These calculated values have been blurred a little, so none is exact

With approximate HSE06, we obtain for Hf on Al's site in α-Al2O3 a +1/0 ionization level above the VBM of 7.01 eV.

With approximate HSE06, we obtain for the first-neighbour pair formed by a vacancy left by a missing Hf atom and Nb occupying one Hf site in monoclinic HfO2 (remark: Nb_Hf–v_Hf(-4) may not be converged; Nb_Hf–v_Hf can rearrange into a lower defect) a transition level above valence band (-3/-4) of 4.39 eV.

Calculations on a single C atom replacing Si paired with N on the C sublattice at nearest-neighbour distance in 4H-SiC with approximate HSE06 yield a binding energy (positive if they attract) (C_Si(0) + N_C(+1) + e⁻ → C_Si–N_C(0)) of 1.32 eV.

Calculations on interstitial N and C substituting for Ga on neighbouring sites in wurtzite GaN with approximate HSE06 yield a fixed-charge binding energy (q = 0) of 3.61 eV.

With approximate HSE06, we obtain for the C_N substitutional defect adjacent to substitutional Li on the Al site in 2H-AlN (remark: C_N–Li_Al(+5) can rearrange into a lower defect; C_N–Li_Al(+5) may not be converged; C_N–Li_Al(+4) can rearrange into a lower defect; C_N–Li_Al(+4) may not be converged; C_N–Li_Al can rearrange into a lower defect) a transition level for +5/+4 relative to the VBM of 0 eV.

Calculations on an O vacancy beside a Si atom occupying an Al site in rhombohedral LaAlO3 (R-3c) with approximate HSE06 yield a complex binding energy for total charge +2 of -0.04 eV.

With approximate HSE06, we obtain for one W atom in place of a host Hf atom in the first coordination shell of F substituting for O in Hf0.5Zr0.5O2 in hafnia's polar orthorhombic form, with Hf and Zr in alternate (001) planes a ε(+3/+2) − E_V of 2.61 eV.

With approximate HSE06, we obtain for N at an O site beside N at an O site in cubic Sc2O3 (Ia-3) a binding energy (attraction positive) for N_O(+1) + N_O(+2) → N_O–N_O(+3) of 3.41 eV.